Estimates, from a fitted model

# ML-estimated highest optical phonon frequency [cm⁻¹]; ML-estimated θ_D [K]; ML-estimated modulus of compression [GPa]; ML-estimated volume per atom [Å³ per atom]
Mg2SbN3, 749 535 120 13.39
MgWSe4, 325 202 41 23.3
EuNiGe, 235 226 65 21.1
NaCdCO3F, 1529 344 66 12.77
RbIOF4, 732 170 14 18.22
NbS2O6, 1184 279 20 14.91
Hf0.23Zr0.77SiO4, 1020 679 230 10.96
GaGeMgH (P3m1), 1112 350 50 16.72